Estimates, from a fitted model

ML-estimated electron affinity [eV]
C2ClH8I3N4S2 is 3.05
GeH5C2SnCl3 is 2.96
Zn1.6Sn0.4N2 is 4.04
Be6C4Os is 3.01
CsSe is 1.38
SnH5BaI3C2 is 2.92
Br3CGeH6N is 3.25
Al0.35Ni1.65N2 is 3.97
Na3B2F9 is 0.90
H2LiIr(CN)6 is 2.54
Cs3B6Se4BrH12 is 1.37
CsNa2As is 1.37
Zn1.36Sn0.64N2 is 4.33
InGa2Sb3 is 4.26
PbS2 is 4.14
KGd2GeBr3 is 2.82